{"formula": "BaPb4Se5", "sg": "R-3m", "xc": "ML-GW (G0W0@r²SCAN)", "estimated energy gap [eV]": 1.27}
{"formula": "CuLu2NaTe4", "sg": "R3m", "xc": "ML-r²SCAN+rVV10", "E_f [eV per atom]": -1.21}
{"formula": "CdAs2", "sg": "I4122", "case": "oxygen replacing arsenic (O_As)", "xc": "ML-r²SCAN+rVV10 with HSE06 band edges", "remark": "further charges may be stable", "(0/+1) CTL above the VBM [eV]": 0.90}
{"formula": "Be2InPN4", "sg": "Pmn21", "case": "(120) surface", "xc": "ML-r²SCAN+rVV10", "surface energy γ [J m-2]": 1.76}
{"formula": "VN on an AlN (10-10) substrate", "xc": "ML-r²SCAN", "areal energy density of the interface [J m-2]": 1.88}
{"formula": "Ca3Se5", "sg": "I-4m2", "xc": "ML-r²SCAN+rVV10", "E_f [eV per atom]": -1.61}
{"formula": "OsTaZr (112) surface", "sg": "Imma", "xc": "ML-r²SCAN", "surface energy γ [J m-2]": 2.77}
{"formula": "Cu4MgP2 (210) surface", "sg": "P42/mnm", "xc": "an ML model of the study of adsorption in HSE06 (starting from r²SCAN's structures)", "ΔE_H* (HSE06) [eV]": -0.29}